Surrogate-model predictions

Q: What does surrogate r2SCAN+rVV10 give for P4mm PbTiO3(100) on top of Pnma Sb2Se3(100)?
A: The work of separation is 0.43 J/m².